glassy Si–Mg–O–N (34.3 at.% Si, 1.1 at.% Mg, 54.3 at.% O and 10.3 at.% N)
functional: ML-DFT (r2SCAN)
remark: a learned potential made the glass
formation energy: -2.55 eV/atom

glassy Ta–Ti–Si–O (15.4 at.% Ta, 10.8 at.% Ti, 4.6 at.% Si and 69.2 at.% O)
functional: ML-hybrid DFT (HSE06)
remark: a learned potential made the glass
estimated gap with tail states: 4.32 eV

Fr4SrCd3F12 in #1
functional: ML-DFT (r2SCAN)
hole mass: 1.96 m_e

FeSi (iron monosilicide) in #14, (011) surface
functional: ML-DFT (r2SCAN)
work function: 4.73 eV

Pb2TaF9 in #198
functional: ML-r²SCAN+rVV10
formation energy: -3.07 eV/atom

CsGa2Li3Te5 in #63, neutral Va(Te), Te-rich conditions
functional: ML-r²SCAN+rVV10
formation energy: 1.90 eV

Y2AlInGeRh in C2/m
functional: ML-DFT (r2SCAN)
estimated band gap: 0.00 eV

La6N2S in #12
functional: ML-DFT (r2SCAN)
formation energy: -1.18 eV/atom

melt-quenched amorphous GaAs (atomic ratio Ga:As = 84:16)
functional: ML-r²SCAN+rVV10
remark: a learned potential made the glass
formation energy: 0.03 eV/atom

Immm Sr2PdO3(001) on Pm-3m RbGeI3(100)
functional: ML-r²SCAN+rVV10 with HSE06 band edges
valence offset (film less substrate): -0.92 eV

Al0.1875In0.8125As/MgTe0.0625Se0.9375, coherently strained to (001)-oriented In0.875Al0.125As
functional: ML-HSE06 + spin-orbit coupling
remark: this method failed a lab check
hole barrier from the first layer into the second: 1.40 eV

ZrH2TeO6 in #1
functional: ML-hybrid DFT (HSE06)
estimated band gap: 4.29 eV

YSc2In3Se6 in C2/m, Zr on Sc's site
functional: ML-r²SCAN+rVV10 with HSE06 band edges
remark: further charges may be stable
transition level above valence band (+1/0): 0.34 eV

Zn4In3Ga3Sb6S4 in Cmce
functional: ML-r²SCAN+rVV10
bulk modulus: 56 GPa

LaTiSn in #189
functional: ML-PBEsol + spin-orbit coupling
resistivity at 300 K: 170 μΩ cm

CdSO4 (cadmium sulphate) in #63
functional: ML-r²SCAN+rVV10
estimated band gap: 3.75 eV

AgMg(110)/Na2O(110)
functional: ML-r²SCAN+rVV10
remark: this method failed a lab check
work of separation: 1.12 J/m²

Rb8Sr6Y6SnTe7O42 in #2
functional: ML-DFT (r2SCAN)
formation energy: -2.37 eV/atom

Sr3ScAl3Cu10Pd7 in #62
functional: ML-DFT (r2SCAN)
estimated band gap: 0.00 eV

Hf2Zr6Ti3Si6Ge5 in #129
functional: ML-r²SCAN, quasi-harmonic to first order
mean linear thermal expansion at 300 K by r2SCAN: 8.3 10⁻⁶/K

Cu2ZnSiSe2S2 in #5, N(S)
functional: ML-hybrid DFT (HSE06)
remark: further charges may be stable
transition level above valence band (0/-1): 0.46 eV

MnAl3Bi2OsRu3Pt2 in #216
functional: ML-DFT (r2SCAN)
shear modulus: 79 GPa

Na2CuPS4 in I-4
functional: ML-DFT (r2SCAN)
electron effective mass: 1.47 m_e

BaSrIn2Se5 in #29
functional: ML-r²SCAN+rVV10
remark: without LO-TO splitting
highest zone-center phonon: 253 cm-1